Rough figures, taken from calculations and perturbed at random

Calculations on interstitial Mo atoms in charge state +2 in BeO (wurtzite, unpaired electrons: 2) with approximate r2SCAN yield a migration barrier (within the (0 0 1) plane) of 1.91 eV.

With approximate r2SCAN, we obtain for mobile interstitial Pt with charge +1 in In0.5Ga0.5As, with In and Ga in alternate (001) planes (the real alloy is mostly random) (unpaired electrons: 1) (remark: The search reached its limit of time before it had tried every likely hop, so a lower path is likelier than usual) a kinetic barrier to long-range diffusion (at least along [1 -1 0]) of 1.08 eV.

With approximate HSE06, we obtain for interstitial Cr atoms in the +2 charge state in LaAlO3 (rhombohedral, unpaired electrons: 4) a long-range migration barrier (in all three dimensions) of 1.73 eV.

Calculations on the interstitial Br atom in charge state +1 in Al2O3 (θ-phase) with approximate r2SCAN yield a migration barrier (along [0 1 0]) of 1.07 eV.

Calculations on the He interstitial [0] in litharge-type SnO with approximate r2SCAN yield a kinetic barrier to long-range diffusion (within the (0 0 1) plane) of 0.81 eV.

Calculations on the As_N–V_N complex in charge state +1 in bulk hexagonal BN with approximate r2SCAN yield a migration barrier (within the (0 0 1) plane) of 4.81 eV.

With approximate r2SCAN, we obtain for N(i) in Ni (fcc) an energy barrier for diffusion (excluding formation) (in all three dimensions) of 1.08 eV.

Calculations on interstitial Cl atoms in the -1 charge state in tetragonal ZrO2 with approximate r2SCAN (remark: The r2SCAN search in the smaller supercell gave a path whose top lies 0.7 eV above this path's highest saddle in that same cell; With this defect the whole of the smaller supercell can distort from the tetragonal structure, and fall in r2SCAN by 1.8 eV; The lowest form's or the saddle's largest moves, in the smaller cell and then in HSE06, add up to over 0.8 Å, so HSE06's value is less sure) yield a diffusion barrier (within the (0 0 1) plane) of 0.59 eV.

Calculations on the +4 state of interstitial Ge atoms in LiTaO3 in R3c (rhombohedral) with approximate r2SCAN yield a kinetic barrier to long-range diffusion (in all three dimensions) of 2.93 eV.

Calculations on migration of interstitial iron in HfO2 in Pca21 (polar orthorhombic, charge +3, unpaired electrons: 1) with approximate r2SCAN (remark: If the spin changes on the way, to 5 unpaired electrons, the barrier in r2SCAN could be as low as 2.20 eV; If the spin changes on the way, to 5 unpaired electrons, the barrier in HSE06 could be as low as 2.04 eV; If the spin changes on the way, to 3 unpaired electrons, the barrier in r2SCAN in the smaller cell could be as low as 2.30 eV) yield a kinetic barrier to long-range diffusion (along [0 0 1]) of 3.07 eV.

With approximate HSE06, we obtain for Ta migration by the interstitial mechanism in Ge in Fd-3m (diamond-cubic, charge +2, unpaired electrons: 3) a rate-limiting migration barrier (in all three dimensions) of 1.68 eV.

Calculations on interstitially diffusing In carrying total charge +1 in ZnTe (zinc-blende) with approximate HSE06 (remark: The lowest form's or the saddle's largest moves, in the smaller cell and then in HSE06, add up to over 0.8 Å, so HSE06's value is less sure) yield a diffusion barrier (in all three dimensions) of 0.75 eV.

With approximate r2SCAN, we obtain for Be_Mg + V_Mg complex in the -2 charge state in rock-salt MgO a migration barrier (in all three dimensions) of 1.97 eV.

With approximate r2SCAN, we obtain for mobile interstitial Ga in the +3 charge state in GeO2 in P42/mnm (rutile) a long-range migration barrier (along [0 0 1]) of 0.14 eV.

With approximate r2SCAN, we obtain for Pt_Ti bound to a nearest-neighbour Ti vacancy in rock-salt TiC (remark: The search reached its limit of time before it had tried every likely hop, so a lower path is likelier than usual; In r2SCAN the search met a form with two or more host atoms on other elements' sites, 3.2 eV under the path's top; The C atoms round a vacancy of Ti can bond to each other in many ways, of which a search meets only some) an activation energy for migration (in all three dimensions) of 6.1 eV.

Calculations on H_i [-1] in orthorhombic Si2N2O with approximate HSE06 yield a migration barrier (along [0 1 0]) of 1.58 eV.

Calculations on interstitially diffusing Si in the +4 charge state in wurtzite ZnO with approximate r2SCAN yield a migration barrier (within the (0 0 1) plane) of 2.51 eV.

Calculations on In_Nb bound to a nearest-neighbour Nb vacancy in bcc Nb with approximate r2SCAN yield a rate-limiting migration barrier (in all three dimensions) of 0.65 eV.

With approximate HSE06, we obtain for Ti migration by the interstitial mechanism in Y3Al5O12 in Ia-3d (garnet, charge +4) (remark: In r2SCAN a form with the displaced host atom further from the guest, or the host further rearranged, lies up to 0.2 eV below the lowest compact form) a migration enthalpy (in all three dimensions) of 2.23 eV.

With approximate r2SCAN, we obtain for interstitially diffusing Ni carrying total charge 0 in HfSiO4 in I41/amd (zircon-type) a hopping barrier for long-range diffusion (along [0 0 1]) of 0.59 eV.

Calculations on vacancy-assisted Re on Au sites (with V_Au) in Au in Fm-3m (fcc) with approximate r2SCAN yield a hopping barrier for long-range diffusion (in all three dimensions) of 1.2 eV.

Calculations on interstitial vanadium diffusion in AlAs (aluminum arsenide) in F4̄3m (zinc-blende, q=0, unpaired electrons: 5) with approximate r2SCAN yield a migration barrier (in all three dimensions) of 1.27 eV.

With approximate r2SCAN, we obtain for diffusing S interstitials with charge -2 in orthorhombic YF3 a rate-limiting migration barrier (within the (1 0 0) plane) of 1.28 eV.

With approximate HSE06, we obtain for the Zr_In-V_In pair in the -2 charge state in In2O3 (bixbyite) a diffusion barrier (in all three dimensions) of 2.77 eV.